Neural-network predictions for materials that may not exist (not calculations).

crystal; space group; case; theory; remark; result
dicobalt arsenide (210); Fm-3m; -; ML-RPBE; -; adsorption energy of CH3 by RPBE 0.71 eV
amorphous As54La46 oxynitride with 30% N; -; -; ML-DFT-r2SCAN; a learned potential made the glass; formation energy -2.23 eV/atom
In0.125Al0.1875Ga0.6875As0.5Sb0.5/In0.375Al0.5Ga0.125As on InP(001); -; -; ML-HSE06 + SOC; this method failed a lab check; hole barrier from the first layer into the second 0.59 eV
Zr3Ti2Pt3; P63/mcm; (10-10) surface; an ML model of the study of adsorption in HSE06+D4 (starting from r2SCAN's structures); -; adsorption energy of N by HSE06+D4 -3.22 eV
lutetium silver telluride LuAgTe2; P4_32_12; temperature: 300; ML-DFT-r2SCAN; -; mean lattice thermal conductivity with one isotope of each element at 300 K by the Boltzmann equation in r2SCAN 0.78 W/(m K)
Zr2SiSb3; P2_1/m; -; ML-PBEsol + SOC; -; phonon-limited resistivity at 300 K 38.7 μΩ cm
Pd(111) coating on Si-ended 312 MAX-type Ti3SiC2(0001); -; -; ML-r2SCAN+rVV10; this method failed a lab check; work of separation 4.52 J/m²
Ni-Zn-La compound Ni6ZnLa; P-6m2; (20-21) surface; ML-DFT-r2SCAN; -; work function 3.73 eV
PtIn2 on CdZnTe2(001); -; -; ML-DFT-r2SCAN; -; interface energy 0.73 J/m²
amorphous Ni60Si24Y16; -; -; ML-DFT-r2SCAN; a learned potential made the glass; formation energy -0.50 eV/atom
bilayer Cd(OH)2; -; -; ML-r2SCAN+rVV10; this method failed a lab check; work of separation 0.549 J/m²
SrZr2N2S2; Immm; -; ML-DFT-r2SCAN; -; hole mass 0.67 m_e
Ba2(OH)2ICl; P3m1; at 300 kelvin; ML-DFT-r2SCAN; -; isotopically pure lattice thermal conductivity 1.70 W/(m K)
Ba2GdFe2SnGe3; Cmmm; -; ML-DFT-r2SCAN; -; shear modulus 31.1 GPa
indium aluminum nitride InAl3N4; Cm; Mg_In; ML-DD-RSH-CAM; further charges may be stable; transition level above valence band (0/-1) 1.02 eV
Cmcm VB(111) on P-3m1 HfS2(0001); -; -; ML-r2SCAN+rVV10; this method failed a lab check; work of separation 0.97 J/m²
Ge(001)/ScNiGa2 interface; -; -; ML-DFT-r2SCAN; -; interface energy 0.62 J/m²
amorphous Ge39Al13Se20Te28; -; -; ML-DFT-HSE06; a learned potential made the glass; predicted gap without tail states 1.63 eV
Pd(001) coating on rock salt-type ScN(001); -; -; ML-r2SCAN+rVV10; this method failed a lab check; work of separation 2.19 J/m²
LaMg9Ag3; C2/m; -; ML-DFT-r2SCAN; -; shear modulus 25.7 GPa
Ni-Zn compound NiZn2; Immm; -; ML-r2SCAN, quasi-harmonic to first order; -; mean linear thermal expansion at 300 K by r2SCAN 16.4 10⁻⁶/K
amorphous Ge31Sb15Se25S29 (at.%); -; -; ML-r2SCAN with HSE06's shift; "a learned potential made the glass; this method failed a lab check"; predicted Tauc gap 1.17 eV
SiGe(110)/V5Si3 interface; -; -; ML-r2SCAN with HSE06 band edges; this method failed a lab check; electron barrier 0.65 eV
P-3m1 Pr2O3(0001) on Cmcm CaSO4(100); -; -; ML-r2SCAN+rVV10; this method failed a lab check; work of separation 0.83 J/m²
magnesium zinc selenide MgZn4Se5; I-4; Ga_Mg; an ML model of the study of a defect (r2SCAN, against HSE06's band edges); further charges may be stable; defect's formation energy in mid-gap, under the growth that favours it -0.21 eV
GeRuO3 (01-12); R32; -; ML-DFT-r2SCAN; -; ionization energy 4.99 eV
BL SnPt2Br2; -; -; ML-r2SCAN+rVV10; this method failed a lab check; work of separation 0.318 J/m²
Ga0.875Al0.125As/In0.0625Al0.9375P0.625Sb0.375 heterostructure, (001) orientation, at the in-plane lattice constant of In0.25Al0.75As; -; -; ML-HSE06 + SOC; this method failed a lab check; hole barrier from the first layer into the second 0.13 eV
SiBO3; P2_1/c; -; ML-DFT-HSE06; -; static dielectric constant 3.91
KNaPrNbO5 (13-1); C2; -; ML-DFT-r2SCAN; -; surface energy 0.75 J/m2
ThOSe; P4/nmm; Al on Th's site, in the growth that favours it most; ML-r2SCAN with HSE06 band edges; further charges may be stable; formation energy with Fermi level in mid gap 2.15 eV
Sr-Ti-Al-Co compound Sr2Ti3AlCo6; Fm-3m; -; ML-DFT-r2SCAN; -; formation energy -0.02 eV/atom